BaPdSc<sub>2</sub>O<sub>6</sub> (barium palladium scandium oxide) in I4/mmm by ML-r2SCAN+rVV10 => shear modulus of elasticity 78 GPa
Mg<sub>8</sub>Rh<sub>2</sub>Ag intermetallic in C2 by ML-r2SCAN meta-GGA => shear modulus of elasticity 26.3 GPa
AgCuCaSe<sub>4</sub> (silver copper calcium selenide) in C2/m by ML-r2SCAN meta-GGA => shear modulus of elasticity 13.6 GPa
gallium tantalate in Pnc2 by ML-r2SCAN meta-GGA => shear modulus of elasticity 86 GPa
KS2 in I-42d by ML-r2SCAN meta-GGA => shear modulus of elasticity 7.7 GPa
TaNb4Mn3 in I4/mcm by ML-r2SCAN meta-GGA => shear modulus of elasticity 75 GPa
Na<sub>3</sub>La<sub>2</sub>CeS<sub>6</sub> (sodium lanthanum cerium sulfide) in I4/mmm by ML-r2SCAN+rVV10 => shear modulus of elasticity 28.5 GPa
AlScN<sub>2</sub> (aluminum scandium nitride) in R-3m by ML-r2SCAN meta-GGA => shear modulus of elasticity 175 GPa
W7Mo24Pt in Fm-3m by ML-r2SCAN meta-GGA => shear modulus of elasticity 130 GPa
KRh<sub>4</sub>Ge<sub>3</sub> (potassium rhodium germanide) in P4/mmm by ML-r2SCAN+rVV10 => shear modulus of elasticity 38.7 GPa
Ga<sub>3</sub>Tl<sub>4</sub>Te<sub>11</sub>As<sub>3</sub> in P6<sub>3</sub>/mcm by ML-r2SCAN+rVV10 => shear modulus of elasticity 11.7 GPa
NbVMo<sub>3</sub> intermetallic in Cmcm by ML-r2SCAN meta-GGA => shear modulus of elasticity 90 GPa
Ni<sub>9</sub>Rh<sub>2</sub>Cu intermetallic in P4/mmm by ML-r2SCAN meta-GGA => shear modulus of elasticity 98 GPa
Sc<sub>4</sub>VC<sub>5</sub> (scandium vanadium carbide) in I4/mmm by ML-r2SCAN meta-GGA => shear modulus of elasticity 122 GPa
MnTaO<sub>4</sub> (manganese tantalum oxide) in C2/m by ML-r2SCAN+U => shear modulus of elasticity 61 GPa
ZrTi<sub>4</sub>Mo<sub>3</sub>Os intermetallic in I4<sub>1</sub>md by ML-r2SCAN meta-GGA => shear modulus of elasticity 51 GPa
ScCoGa5 in P4/mmm by ML-r2SCAN meta-GGA => shear modulus of elasticity 63 GPa
Te<sub>5</sub>GeP<sub>4</sub> in R-3m by ML-r2SCAN+rVV10 => shear modulus of elasticity 28.4 GPa
potassium metathioborate in R-3m by ML-r2SCAN meta-GGA => shear modulus of elasticity 6.5 GPa
Sc<sub>6</sub>AuFe<sub>5</sub> intermetallic in Cmmm by ML-r2SCAN meta-GGA => shear modulus of elasticity 35.4 GPa
LiSnIrPbO6 in R3 by ML-r2SCAN meta-GGA => shear modulus of elasticity 65 GPa
PdCu2Al3 in P-3m1 by ML-r2SCAN meta-GGA => shear modulus of elasticity 58 GPa
Ru<sub>4</sub>SeS<sub>7</sub> in R-3 by ML-r2SCAN+rVV10 => shear modulus of elasticity 123 GPa
Nd<sub>2</sub>CdS<sub>4</sub> (neodymium cadmium sulfide) in Fd-3m by ML-r2SCAN meta-GGA => shear modulus of elasticity 19.7 GPa